Properties predicted by machine learning for real and hypothetical materials.

ML-SCAN predicts that orthorhombic bismuth niobate (BiNbO4) (#36) has a predicted band gap of 2.97 eV. ML-r2SCAN predicts that orthorhombic Y3Zr6Sc10Ti3Cr6 (#63) has a predicted band gap of 0.00 eV. ML-r²SCAN+U predicts that trigonal silver barium manganese oxide AgBa4Mn2O9 (#150) has a predicted band gap of 0.29 eV. ML-r2SCAN gives tetragonal magnesium hafnium tantalum nitride MgHf2Ta3N6 (#123) a predicted band gap of 0.00 eV.